Estimated by a model fitted to DFT

4H-SiC (P63mc, No. 186), interstitial copper atom neighboring carbon-site chromium | estimated DFT-HSE06 (remark: shallow levels aren't counted) | (0/-1) level's depth below the conduction band minimum 0.33 eV
alpha-Al2O3 (R-3c), Mn on Al's site next to a vacancy of O | ML-predicted DFT-HSE06 | binding energy (Mn_Al⁻² + V_O⁰ ⇌ (Mn_Al–V_O)⁻², positive if bound) 1.41 eV